Surrogate-model predictions

HfO2 [Pca21], La_Hf-W_Hf pair by ML-estimated HSE06 (remark: shallow levels aren't counted) → E(+2/+1) − E_VBM 0.45 eV
2H-AlN, Mn substituting for Al with an extra Co atom between lattice sites as its nearest neighbour by estimated HSE06 (remark: shallow levels aren't counted) → (+2/+1) level measured from the valence band maximum 1.19 eV